| Crystal | Method | Remark | Vth shift [V] |
|---|---|---|---|
| a-SiO2/(Rb,Sm)Ox/a-HfO2 (Rb:Sm = 75:25 in the interlayer) | ML-DFT-r2SCAN | a learned potential made the glass; this method failed a lab check; the HfO2 is largely crystalline | -1.745 |